Estimated by a model fitted to DFT

With surrogate HSE, we obtain for a pair made of substitutional Sr on the Si site and interstitial Si in quartz (SiO<sub>2</sub>) (space group P3<sub>2</sub>21) (remark: shallow levels aren't counted) a transition level below conduction band (0/-1) of 2.46 eV.
With ML-estimated HSE, we obtain for a pair made of substitutional B on the Ga site and substitutional Ca on the Ga site in monoclinic Ga<sub>2</sub>O<sub>3</sub> (remark: shallow levels aren't counted) a transition level below conduction band (+1/0) of 3.52 eV.
With surrogate HSE, we obtain for a pair made of substitutional Ca on the In site and interstitial O in bixbyite In<sub>2</sub>O<sub>3</sub> (remark: shallow levels aren't counted) a transition level below conduction band (+1/0) of 1.36 eV.
Calculations on Al on Ge's site next to Mg on Ge's site in diamond-cubic Ge (space group Fd-3m) with estimated HSE (remark: shallow levels aren't counted) yield a transition level below conduction band (0/-1) of 0.75 eV.
Calculations on a pair made of substitutional Ga on the Si site and substitutional Sn on the C site in 4H-SiC with ML-estimated HSE (remark: shallow levels aren't counted) yield a transition level below conduction band (0/-1) of 1.54 eV.
With ML-estimated HSE, we obtain for a pair made of substitutional Ta on the Hf site and Co in an interstitial position in ferroelectric orthorhombic HfO<sub>2</sub> (remark: shallow levels aren't counted) a transition level below conduction band (+4/+3) of 4.61 eV.
With surrogate HSE, we obtain for a pair made of substitutional Nb on the Al site and C in an interstitial position in α-Al<sub>2</sub>O<sub>3</sub> (space group R-3c) (remark: shallow levels aren't counted) a transition level below conduction band (+4/+3) of 6.45 eV.
With estimated HSE, we obtain for I on P's site next to K on Ga's site in zinc-blende GaP (space group F-43m) (remark: shallow levels aren't counted) a transition level below conduction band (+2/+1) of 2.15 eV.
With surrogate HSE, we obtain for a pair made of substitutional Te and Na in an interstitial position in diamond cubic Si (space group Fd-3m) (remark: shallow levels aren't counted) a transition level below conduction band (+2/+1) of 0.78 eV.
Calculations on a pair made of a vacant N site and Li in an interstitial position in hexagonal BN with surrogate HSE (remark: shallow levels aren't counted) yield a transition level below conduction band (+1/0) of 3.22 eV.